Predictions of a model fitted to DFT for possibly hypothetical materials:

| Compound | Method | Remark | Formation energy per atom (ΔEf) [eV/atom] |
|---|---|---|---|
| S₈₁Si₁₇Ge₂ glass | ML-r²SCAN+D3 | a learned potential made the glass | -0.31 |
| Se₄₇Sb₄₄Te₉ glass | ML-r²SCAN+D3 | a learned potential made the glass | -0.14 |
| amorphous Ge16S38Se46 | ML-r²SCAN+D3 | a learned potential made the glass | -0.06 |
| amorphous La37Si35Al28 oxynitride with 14% N | ML-r²SCAN | a learned potential made the glass | -3.02 |
| amorphous Se85Sc15 oxide | ML-r²SCAN | a learned potential made the glass | -1.72 |
| amorphous Si55Th32Y13 oxynitride with 6% N | ML-r²SCAN | a learned potential made the glass | -3.06 |
| amorphous As54Al46 oxynitride with 24% N | ML-r²SCAN | a learned potential made the glass | -2.04 |
| amorphous Mg43Sb42Al15 oxide | ML-r²SCAN | a learned potential made the glass | -2.44 |
| Te₄₇Ge₃₇Se₁₆ glass | ML-r²SCAN+D3 | a learned potential made the glass | 0.01 |
| Se₄₃Te₄₁Sb₁₆ glass | ML-r²SCAN+D3 | a learned potential made the glass | 0.01 |
| Te₆₆Ge₁₉S₁₀Ga₅ glass | ML-r²SCAN+D3 | a learned potential made the glass | -0.03 |
| amorphous Si86Ta14 oxynitride with 40% N | ML-r²SCAN | a learned potential made the glass | -2.05 |
| La₂O₃-Ta₂O₅-SiO₂ glass (37 mol% Ta₂O₅ and 14.8 mol% SiO₂, balance La₂O₃) | ML-r²SCAN | a learned potential made the glass | -3.34 |
| S₆₃Si₂₂Se₁₅ glass | ML-r²SCAN+D3 | a learned potential made the glass | -0.36 |
| Se₄₅Ga₂₃Ge₁₉Sb₁₃ glass | ML-r²SCAN+D3 | a learned potential made the glass | -0.30 |
| Al₂O₃-Y₂O₃-SiO₂ glass (33.3 mol% SiO₂ and 30.8 mol% Y₂O₃, balance Al₂O₃) | ML-r²SCAN | a learned potential made the glass | -3.36 |
| Al₀.₅₁Si₀.₃₁Sc₀.₁₈O₁.₂₇N₀.₂₆ glass | ML-r²SCAN | a learned potential made the glass | -2.80 |
| amorphous Sb19Te58Se23 | ML-r²SCAN+D3 | a learned potential made the glass | 0.01 |
| amorphous As19Ge29Se32S20 | ML-r²SCAN+D3 | a learned potential made the glass | -0.12 |
| Si₀.₄₂Ta₀.₃₉Y₀.₁₉O₁.₆₁N₀.₃₃ glass | ML-r²SCAN | a learned potential made the glass | -2.73 |
| SiO₂-Ta₂O₅-BaO glass (24.2 mol% Ta₂O₅ and 6.2 mol% BaO, balance SiO₂) | ML-r²SCAN | a learned potential made the glass | -2.96 |
| Si₀.₅₁Mg₀.₄₉O₁.₃₆N₀.₁ glass | ML-r²SCAN | a learned potential made the glass | -2.78 |
| Al₂O₃-SrO-SiO₂ glass (31.6 mol% Al₂O₃ and 21.1 mol% SiO₂, balance SrO) | ML-r²SCAN | a learned potential made the glass | -3.18 |
| Si₀.₅₅Sc₀.₄₅O₁.₂₅N₀.₃₅ glass | ML-r²SCAN | a learned potential made the glass | -2.80 |
| MgO-SiO₂-Ta₂O₅-Al₂O₃ glass (28.6 mol% SiO₂, 9.1 mol% Ta₂O₅ and 5.1 mol% Al₂O₃, balance MgO) | ML-r²SCAN | a learned potential made the glass | -2.96 |
| Te₅₁Si₃₉Se₁₀ glass | ML-r²SCAN+D3 | a learned potential made the glass | -0.04 |
| Se₇₄Ge₁₉S₇ glass | ML-r²SCAN+D3 | a learned potential made the glass | -0.08 |
| amorphous As77Mg23 oxide | ML-r²SCAN | a learned potential made the glass | -2.07 |
| amorphous Sb25Ge8Se67 | ML-r²SCAN+D3 | a learned potential made the glass | -0.15 |
| SrO-doped GeO₂ glass (19 mol% SrO) | ML-r²SCAN | a learned potential made the glass | -2.28 |
| Se₇₁As₂₉ glass | ML-r²SCAN+D3 | a learned potential made the glass | 0.01 |
| amorphous Ga93Sr7 oxynitride with 35% N | ML-r²SCAN | a learned potential made the glass | -1.72 |